Surrogate-model predictions

## theta-Al2O3, Hf-for-Al substitution next to a K-for-Al substitution
estimated HSE06 results
remark: shallow levels aren't counted
E(0/+) - E_VBM: 1.33 eV

## monoclinic HfO2 (space group No. 14), Fe-for-Hf substitution next to a Sr-for-Hf substitution
surrogate HSE06 results
remark: shallow levels aren't counted
E(0/+) - E_VBM: 0.51 eV

## beta-Ga2O3, F-for-O substitution next to a Se-for-O substitution
surrogate HSE06 results
remark: shallow levels aren't counted
E(+/3+) - E_VBM: 1.09 eV

## 4H-SiC (space group No. 186), Cl-for-C substitution next to a F-for-C substitution
ML-HSE06 results
remark: shallow levels aren't counted
E(0/+) - E_VBM: 2.46 eV

## alpha-quartz GeO2 (space group P3121), Ti on Ge's site next to a vacancy of Ge
ML-HSE06 results
remark: shallow levels aren't counted
E(2-/-) - E_VBM: 3.87 eV

## tetragonal SrTiO3 (space group I4/mcm), Fe on Sr's site next to S on O's site
ML-predicted HSE06 results
remark: shallow levels aren't counted
E(4+/5+) - E_VBM: 1.18 eV

## ordered Hf0.5Zr0.5O2 (space group No. 7), Re-for-Zr substitution next to a Zn-for-Zr substitution, alloy in an ordered configuration
ML-predicted HSE06 results
remark: shallow levels aren't counted
E(2+/3+) - E_VBM: 0.65 eV

## bixbyite In2O3 (space group No. 206), Se-for-O substitution next to a Sn-for-In substitution
surrogate HSE06 results
remark: shallow levels aren't counted
E(5+/7+) - E_VBM: 0.29 eV

## zircon-type ZrSiO4, Be-for-Si substitution next to a Ti-for-Si substitution
ML-HSE06 results
remark: shallow levels aren't counted
E(0/+) - E_VBM: 0.63 eV

## alpha-quartz SiO2 (space group P3221), Ga on O's site next to interstitial Cu
surrogate HSE06 results
remark: shallow levels aren't counted
E(2-/0) - E_VBM: 6.77 eV

## monoclinic ZrO2 (space group P21/c), Ba on Zr's site next to C on O's site
ML-predicted HSE06 results
remark: shallow levels aren't counted
E(4-/2-) - E_VBM: 4.21 eV

## GaN, Y-for-Ga substitution next to a Cr interstitial
estimated HSE06 results
remark: shallow levels aren't counted
E(0/+) - E_VBM: 2.74 eV